ML-r2SCAN+rVV10 predicts that SnH24C15N12O11 in P-1, no. 2 has an estimated band gap of 3.18 eV.
ML-r2SCAN predicts that Sc4CoAu3 in P4/mmm, no. 123 has a K_0 of 112 GPa.
ML-r2SCAN+rVV10 with HSE06 band edges predicts that Ru(0001) on BeO(10−10) (wurtzite structure) has an electron injection barrier of 5.49 eV.
ML-r2SCAN+rVV10 gives amorphous Ti92Co8 oxynitride with 57% N (remark: a learned potential made the glass) a material density of 4.34 g cm⁻³.
ML-r2SCAN predicts that the B3S3F3(10-10) surface in P63/m, no. 176 (from the bulk band edges) has an ionization potential (IP) of 7.42 eV.
ML-r2SCAN predicts that the Zr6Mn2Pt(010) surface in Immm, no. 71 has a work function of 3.44 eV.
ML-r2SCAN+rVV10 gives ML ZrS3 in contact with Ru(10-10) a work of separation without relaxation of 4.43 J/m2.
ML-r2SCAN+rVV10 gives Hf2Ti6AlB12 in Imm2, no. 44 a K_0 of 232 GPa.
ML-HSE06 gives the Zn3BeTe4(110) surface in P-43m, no. 215 (from the bulk band edges) an ionization potential (IP) of 5.64 eV.
ML-r2SCAN predicts that non-crystalline Si18.5Hf12.5P2O67 (remark: a learned potential made the glass) has a dielectric constant κ (static) of 7.25.
ML-r2SCAN predicts that CsKPb in Immm, no. 71 has a heat of formation of -0.25 eV per atom.
ML-r2SCAN gives Y3Sc7O14 in Amm2 a K_0 of 173 GPa.